Estimated by a model fitted to DFT

* PdSb2(111) [Pa-3]/WSi2(110) [I4/mmm] junction: estimated r2SCAN+rVV10 work of separation (WoS) 2.94 J m⁻²
* Al(111) on Sr-ended SrMoO3(001) (cubic perovskite structure): estimated r2SCAN+rVV10 (remark: this method has passed no lab check, and failed one on pairs that react) interfacial cleavage energy 1.03 J m⁻²
* Cmcm TiSi2(010) on Fm-3m LaH2(111): estimated r2SCAN+rVV10 work of separation (WoS) 2.37 J m⁻²
* I-43d Y2C3(110) on Pnma SrRuO3(100): estimated r2SCAN+rVV10 work of separation (WoS) 3.26 J m⁻²
* BaO2(001) [I4/mmm]/BiGaO3(001) [Pcca] junction: estimated r2SCAN+rVV10 work of separation (WoS) 0.64 J m⁻²
* ThSe(100) [Fm-3m]/Ir2P(110) [Fm-3m] junction: estimated r2SCAN+rVV10 work of separation (WoS) 2.82 J m⁻²
* TiIr3(110) [Pm-3m]/YScO3(100) [Pnma] junction: estimated r2SCAN+rVV10 (remark: this method failed a lab check: work of separation) work of separation (WoS) 2.42 J m⁻²
* ZrPtGe(100) [Pnma]/MgAu(110) [Pm-3m] junction: estimated r2SCAN+rVV10 work of separation (WoS) 2.52 J m⁻²
* Cr5B3(112) [I4/mcm]/Pt3Ge2(001) [Pnma] junction: estimated r2SCAN+rVV10 work of separation (WoS) 3.61 J m⁻²
* Zr3Te(100) [I-4]/CaHI(001) [P4/nmm] junction: estimated r2SCAN+rVV10 (remark: this method failed a lab check: work of separation) work of separation (WoS) 0.51 J m⁻²
* Sr2Ru3O10(10-1) [C2/m]/Sr2TiO4(001) [I4/mmm] junction: estimated r2SCAN+rVV10 (remark: this method failed a lab check: work of separation) work of separation (WoS) 0.93 J m⁻²
* TiGe2(010) [Fddd]/ScB12(111) [Fm-3m] junction: estimated r2SCAN+rVV10 work of separation (WoS) 3.63 J m⁻²